Approximate values from a learned model for real and hypothetical materials (not simulated directly).

We ran ML-r²SCAN+rVV10 on LiYCdCl<sub>6</sub> (space group P-31c, trigonal) and found that its ab-plane hole mass is 6 m_0.